crystal, symmetry, functional, result
RhAuB, Cmcm, ML-r2SCAN, average interband dielectric loss factor ε″ over the 800–2500 nm band 19.2
Tb6Pt4Sn3, I4/mcm, ML-r2SCAN, optical absorption per unit volume of a small spherical particle in water between 700 and 1350 nm 5.33 μm²/μm³